These calculated values have been blurred a little, so none is exact.

The approximate HSE06 (Ansatz, on a learned potential's structure, coarse mesh) functional places the energy of segregation per defect for a Σ27(115) grain boundary in Cu with O in hole 1 at -1.04 eV.
If you need the energy of segregation per defect for the Rh Σ5(210) GB with interstitial B (site 1) and substitutional P (large-volume site), approximate r²SCAN (VASP, on a learned potential's structure, grain ang: 14, mesh ang: 32, relaxed ang: 9) gives about -1.58 eV.
This section concerns a (10-11) grain boundary in Ru with S for its tight atom, whose energy of segregation per defect in approximate LDA (VASP, on a learned potential's structure, mesh ang: 32) is -1.16 eV.
Note that the approximate HSE06 (VASP, on a learned potential's structure, coarse mesh) energy of segregation per defect for a Σ5(210) grain boundary in Ir with substitutional S at the loose site is -2.03 eV.
Property: energy of segregation per defect; system: the Ir Σ11(113) grain boundary with H at interstitial sites 1 and 2, O substituted at the loose site and Si substituted at the tight site (2-fold supercell); approximate LDA (Quantum ESPRESSO, on a learned potential's structure) value: -0.63 eV.
The short answer is that the approximate r²SCAN (Ansatz, on a learned potential's structure, mesh ang: 32) energy of segregation per defect for a Σ3(111) grain boundary in W with its tight atom taken out, in a 2-fold cell is about -2.45 eV.
The approximate r²SCAN (Ansatz, relaxing) number for the energy of segregation per defect of a Σ3(111) grain boundary in Cu with C at interstitial site 3 and vacancies at both the loose and the tight site, in a 3-fold supercell is -0.2 eV.
Using approximate r²SCAN (VASP, on a learned potential's structure, mesh ang: 32), we find that the energy of segregation per defect for a Σ5(310) grain boundary in Cu with S at interstitial site 1 and O at interstitial site 2 is about -0.74 eV.
As for a Σ = 19 (331) rhodium grain boundary with a substitutional fluorine solute on the expanded site, the energy of segregation per defect with approximate r²SCAN (Ansatz, on a learned potential's structure, coarse mesh) comes out at about -2.8 eV.
The approximate r²SCAN number for the energy of segregation per defect of the C-doped Ru (10-12) grain boundary (dopant at interstitial position 2, cell enlarged 2-fold) is about -0.71 eV.
Property: energy of segregation per defect; system: a Σ11(113) grain boundary in Co with Si for its tight atom; approximate r²SCAN value: 0.1 eV.
Turning to a Σ5 twist (100) grain boundary in Cu with S in hole 1 and S for its tight atom, the approximate r²SCAN energy of segregation per defect amounts to -0.52 eV.
Evaluating the energy of segregation per defect for a Σ3(111) grain boundary in W, second form, with S for its roomy atom with approximate r²SCAN gives -2.69 eV.
For reference, the approximate HSE06 (Ansatz, on a learned potential's structure, mesh ang: 24) energy of segregation per defect for a Σ3(112) grain boundary in Cu with S for its roomy atom is about -0.13 eV.
Method: approximate r²SCAN (VASP, on a learned potential's structure, cutoff ev: 450, mesh ang: 32, semicore: True); property: energy of segregation per defect; structure: the Mo Σ11(332) grain boundary substitutionally co-doped with O (loose site) and S (tight site); value: -2.0 eV.
For a Σ5(310) grain boundary in Cu with O in hole 1, we find the approximate r²SCAN energy of segregation per defect to be -1.42 eV.
